# A fitted model's guesses (not calculations)

Q: What does ML-r2SCAN+rVV10 give for a HfH2(101)/Hf(10-10) junction (remark: this method failed a lab check)?
A: The work of separation per unit area is 3.10 J/m^2.

Task: estimate the ML-r2SCAN+rVV10 with HSE06 band edges result for N on S's site in BaB4S7 (Pmn21) (in the growth that favours it most) (remark: further charges may be stable).
Answer: energy of defect formation with the Fermi level at the gap centre 1.34 eV

Task: estimate the ML-r²SCAN result for amorphous As8Ge6Ga8Te78 (remark: a learned potential made the glass).
Answer: static relative permittivity 29.5

Q: What does ML-r2SCAN+rVV10 give for bilayer ThTe2 (remark: this method failed a lab check)?
A: The separation energy per unit area is 0.255 J/m^2.